Estimated by a model fitted to DFT

| Crystal | Symmetry | System | Theory | Remark | Result |
|---|---|---|---|---|---|
| alpha-CaF₂ | - | nitrogen–rhenium defect pair (NF–ReCa) | estimated HSE06 | shallow levels aren't counted | transition level (6+/5+) above Ev 1.03 eV |
| alpha-quartz SiO₂ | - | hafnium–phosphorus defect pair (HfSi–PO) | surrogate HSE06 | - | E_bind ((Hf_Si–P_O)⁴⁺ from Hf_Si⁰ + P_O³⁺ + h⁺, energy cost of separating the pair) 2.87 eV |
| 4H-SiC | - | tin–vacancy defect pair (SnSi–VSi) | surrogate HSE06 | shallow levels aren't counted | transition level (3−/4−) above Ev 3.14 eV |
| β-Si₃N₄ | - | boron–carbon defect pair (BSi–CSi) | estimated HSE06 | - | E_bind ((B_Si–C_Si)⁻ from B_Si⁻ + C_Si⁰, energy cost of separating the pair) 0.07 eV |
| c-In₂O₃ | - | magnesium–yttrium defect pair (MgIn–YIn) | ML-estimated HSE06 | shallow levels aren't counted | donor level (+/0) above Ev 0.47 eV |
| diamond-cubic Ge | Fd-3m, No. 227 | gallium–carbon defect pair (Ga_Ge–Cᵢ) | ML-estimated HSE06 | - | E_bind ((Ga_Ge–Cᵢ)⁻ from Ga_Ge⁻ + Cᵢ⁰, energy cost of separating the pair) 0.39 eV |
| diamond (C) | - | magnesium–palladium defect pair (MgC–PdC) | ML-estimated HSE06 | - | E_bind ((Mg_C–Pd_C)⁻ from Mg_C⁻ + Pd_C⁰, energy cost of separating the pair) 5.15 eV |
| Si-I | - | chlorine–hydrogen defect pair (Cl_Si–Hᵢ) | ML-HSE06 | - | E_bind ((Cl_Si–Hᵢ)⁺ from Cl_Si⁰ + Hᵢ⁺, energy cost of separating the pair) 2.28 eV |